Neural-network predictions for known or invented materials (not simulated directly)

magnesium aluminum titanium sulfide MgAlTiS4 (Imma), Ti_Mg defect by ML-HSE (remark: further charges may be stable) -> (0/+) CTL above the VBM 1.25 eV
C16H14N8S2 (P21/c), V_N defect by ML-r²SCAN with HSE06 band edges (remark: further charges may be stable) -> (0/+) CTL above the VBM 0.52 eV
Ca2YSbO6 (Pc), Zr_Y defect by ML-DD-RSH-CAM (remark: further charges may be stable) -> (0/+) CTL above the VBM 6.32 eV
ZrGeF6 (P2/c), S_F defect by ML-r²SCAN+rVV10 with HSE06 band edges (remark: further charges may be stable) -> (0/+) CTL above the VBM 2.02 eV
Sr8Se7S (P-1), Ho_Sr defect by ML-r²SCAN+rVV10 with HSE06 band edges (remark: further charges may be stable; 4f levels left out) -> (0/+) CTL above the VBM 3.04 eV
calcium tungsten oxide Ca3WO6 (R-3), H_i defect by ML-r²SCAN with HSE06 band edges (remark: further charges may be stable) -> (0/+) CTL above the VBM 3.74 eV
lanthanum copper gallium selenide La2CuGaSe5 (Cmc21), Mg_Cu defect by ML-r²SCAN+rVV10 with HSE06 band edges (remark: further charges may be stable) -> (0/+) CTL above the VBM 1.36 eV
BaNi4O8 (P-3m1), interstitial Ni by ML-HSE (remark: further charges may be stable) -> (0/+) CTL above the VBM 1.62 eV
KBePO4 (Pna21), C_O defect by ML-DD-RSH-CAM (remark: further charges may be stable) -> (0/+) CTL above the VBM 5.77 eV
BaSr3Ga2Nb2O12 (P42/mcm), La on Ba's site by ML-r²SCAN with HSE06 band edges (remark: further charges may be stable) -> (0/+) CTL above the VBM 4.15 eV
Al2O2(O2) (P-1), Al vacancy by ML-HSE (remark: further charges may be stable) -> (0/+) CTL above the VBM 0.71 eV
Cu2HgGeS4 (Pmn21), Si_Ge defect by ML-r²SCAN with HSE06 band edges (remark: further charges may be stable) -> (0/+) CTL above the VBM 0.01 eV
potassium sodium zinc arsenide K2Na2ZnAs2 (R-3m), Na_i defect by ML-r²SCAN+rVV10 with HSE06 band edges (remark: further charges may be stable) -> (0/+) CTL above the VBM 1.42 eV
ZnIn2TeSe3 (P1), Cu_Zn defect by ML-r²SCAN+rVV10 with HSE06 band edges (remark: further charges may be stable) -> (0/+) CTL above the VBM 0.08 eV
Cu2TiSe3 (C2/m), F on Se's site by ML-r²SCAN with HSE06 band edges (remark: further charges may be stable) -> (0/+) CTL above the VBM 0.68 eV
barium nickel oxide BaNi5O6 (C2/m), Mn_Ni defect by ML-HSE (remark: further charges may be stable) -> (0/+) CTL above the VBM 1.53 eV